Crystal; Space group; Case; Functional; Remark; Result
Ta(100)/h-BN monolayer junction; -; -; ML-r2SCAN+rVV10; -; unrelaxed work of separation W_sep 1.1 J m-2
BiInO3/SrHfxSn1−xO3 (x = 0.25) on Sr0.5Pb0.5Hf0.25Sn0.75O3(001); -; -; an ML model of a dielectric-dependent hybrid + SOC; this method failed a lab check; conduction band offset ΔE_c (positive if lower in BiInO3) 0.4 eV
NaLi2AsS4; I-42m; (111) surface; ML-r2SCAN; -; ionisation energy 5.4 eV
Ag(110)/ZrS2 monolayer junction; -; -; ML-r2SCAN+rVV10; -; unrelaxed work of separation W_sep 0.9 J m-2
amorphous SiO2/HfO2 with an oxide layer of 75% Al and 25% Tl; -; -; ML-r2SCAN; "a learned potential made the glass; this method failed a lab check; the HfO2 is largely crystalline"; threshold-voltage change (ΔV_TH) -0.31 V
ZnPt5Ti; P4/mmm, no. 123; (101)-oriented surface; ML-r2SCAN; -; E_vac − E_F 4.8 eV
La3RuRh2In3; P-62m; (11-21) surface; ML-RPBE; -; E_ads(C) from RPBE 2.4 eV
amorphous Ti0.7Ta0.2Al0.06Zr0.04Ox; -; -; ML-r2SCAN+rVV10; a learned potential made the glass; mass density 5.0 g/cc
HfCd2SiO6; P21/c, no. 14; -; ML-r2SCANh; -; static dielectric constant ε_0 29
GaZn3Pt3; R-3m, no. 166; (01-12)-oriented surface; ML-r2SCAN; -; surface formation energy 1.2 J m-2
RhNbF8; Pm; -; ML-r2SCAN+rVV10; -; static dielectric constant ε_0 6.1
SnCe; Fm-3m, no. 225; -; ML-HSE06; -; predicted bandgap 0.0 eV